ML-r2SCAN+rVV10 gives amorphous 54In₂O₃-32B₂O₃-14P₂O₅ (mol%) (remark: a learned potential made the glass) a formation energy of -2.2 eV/atom.
ML-r2SCAN+rVV10 predicts that amorphous Te55Al34Mo11 oxide (remark: a learned potential made the glass) has a formation energy of -1.9 eV/atom.
ML-r2SCAN+rVV10 gives amorphous 43Al₂O₃-22.3Nb₂O₅-34.7TeO₂ (mol%) (remark: a learned potential made the glass) a formation energy of -2.6 eV/atom.
ML-r2SCAN+rVV10 predicts that amorphous Ge24Bi10Te66 (remark: a learned potential made the glass) has a formation energy of 0.0 eV/atom.
ML-r2SCAN+rVV10 predicts that amorphous Si72Hf17Al11 oxynitride with 42% N (remark: a learned potential made the glass) has a formation energy of -2.2 eV/atom.
ML-r2SCAN+rVV10 gives a-Si₈₉B₄N₇ (density 2.309 g/cm³) (remark: a learned potential made the glass) a formation energy of 0.2 eV/atom.
ML-r2SCAN+rVV10 predicts that amorphous 38.7Ta₂O₅-54BaO-7.3Bi₂O₃ (mol%) (remark: a learned potential made the glass) has a formation energy of -3.1 eV/atom.
ML-r2SCAN+rVV10 gives amorphous Si44Li40Hf16 oxide (remark: a learned potential made the glass) a formation energy of -3.0 eV/atom.
ML-r2SCAN+rVV10 predicts that amorphous Ti52Bi23Ga15Ta10 oxide (remark: a learned potential made the glass) has a formation energy of -2.7 eV/atom.
ML-r2SCAN+rVV10 gives amorphous Si60Ca27Ba13 oxide (remark: a learned potential made the glass) a formation energy of -3.2 eV/atom.
ML-r²SCAN gives amorphous Fe₃₇Co₄₆B₁₇ alloy (remark: a learned potential made the glass) a formation energy of 0.0 eV/atom.
ML-r2SCAN+rVV10 predicts that amorphous As19Si8Te53Se20 (remark: a learned potential made the glass) has a formation energy of 0.0 eV/atom.
ML-r2SCAN+rVV10 predicts that amorphous 69SiO₂-20PbO-11TiO₂ (mol%) (remark: a learned potential made the glass) has a formation energy of -2.8 eV/atom.
ML-r2SCAN+rVV10 predicts that a-Zr₀.₆₅Hf₀.₃₅O₁.₀₂₁N₀.₆₅₃ (remark: a learned potential made the glass) has a formation energy of -2.9 eV/atom.
ML-r2SCAN+rVV10 predicts that a-Ge₂₄Se₅₈Te₁₈ (remark: a learned potential made the glass) has a formation energy of -0.1 eV/atom.
ML-r2SCAN+rVV10 predicts that amorphous Co73Zr27 oxide (remark: a learned potential made the glass) has a formation energy of -2.3 eV/atom.
ML-r2SCAN+rVV10 gives amorphous 55.2ZrO₂-19Al₂O₃-22.1HfO₂-3.7Nb₂O₅ (mol%) (remark: a learned potential made the glass) a formation energy of -3.5 eV/atom.
ML-r2SCAN+rVV10 gives amorphous 60SnO₂-32SiO₂-8GeO₂ (mol%) (remark: a learned potential made the glass) a formation energy of -2.1 eV/atom.
ML-r2SCAN+rVV10 gives amorphous 79.4SiO₂-17.5TiO₂-3.1La₂O₃ (mol%) (remark: a learned potential made the glass) a formation energy of -3.1 eV/atom.
ML-r2SCAN+rVV10 gives a-Ag₃₇Se₆₃ (remark: a learned potential made the glass) a formation energy of 0.0 eV/atom.
ML-r2SCAN+rVV10 gives amorphous Pt88Nb8Si4 oxide (remark: a learned potential made the glass) a formation energy of -1.3 eV/atom.
ML-r2SCAN+rVV10 predicts that amorphous Fe70Sr30 oxide (remark: a learned potential made the glass) has a formation energy of -2.4 eV/atom.
ML-r2SCAN+rVV10 predicts that amorphous 50.4Ta₂O₅-30.1ZrO₂-19.5TiO₂ (mol%) (remark: a learned potential made the glass) has a formation energy of -3.2 eV/atom.
ML-r2SCAN+rVV10 gives a-Ge₃₂Sb₃₅Se₃₃ (remark: a learned potential made the glass) a formation energy of 0.0 eV/atom.
ML-r2SCAN+rVV10 predicts that a-In₃₃Se₆₇ (remark: a learned potential made the glass) has a formation energy of -0.5 eV/atom.
ML-r²SCAN gives amorphous Fe₄₄Co₂₇B₁₆Zr₁₃ alloy (remark: a learned potential made the glass) a formation energy of 0.0 eV/atom.
ML-r2SCAN+rVV10 gives a-Bi₅₂Ni₂₁C₁₈H₉ (density 2.429 g/cm³) (remark: a learned potential made the glass) a formation energy of 0.2 eV/atom.
ML-r2SCAN+rVV10 gives amorphous S89P7N4 oxynitride with 83% N (remark: a learned potential made the glass) a formation energy of -0.5 eV/atom.
ML-r2SCAN+rVV10 predicts that amorphous 78ZnO-22K₂O (mol%) (remark: a learned potential made the glass) has a formation energy of -1.6 eV/atom.
ML-r²SCAN gives amorphous W₃₈Mo₃₀Co₃₂ alloy (remark: a learned potential made the glass) a formation energy of 0.3 eV/atom.
ML-r2SCAN+rVV10 gives a-Ga₁₀Ge₂₃S₆₀Se₇ (remark: a learned potential made the glass) a formation energy of -0.3 eV/atom.
ML-r2SCAN+rVV10 predicts that amorphous Ge28Si26Se46 (remark: a learned potential made the glass) has a formation energy of -0.1 eV/atom.